Learned estimates of DFT results (not simulated directly)

Calculations on H8C3I2N2O2 (space group P21/c) (carriers: holes) with ML-HSE06 with spin-orbit coupling where it matters, averaged at 300 K, over all directions yield an average effective mass of holes with the HSE06 hybrid functional of 1.4 m₀.
Calculations on EuLa2O4Br (space group P4/mmm) with ML-r²SCAN yield a valence-band hole effective mass of 4 m₀.
Calculations on IH4As5Cl (space group Cc) with ML-r2SCAN+rVV10 yield a valence-band hole effective mass of 2.0 m₀.
With ML-r2SCAN+rVV10, we obtain for Ba2Eu3Mg10Bi10 (space group R-3m) a valence-band hole effective mass of 5 m₀.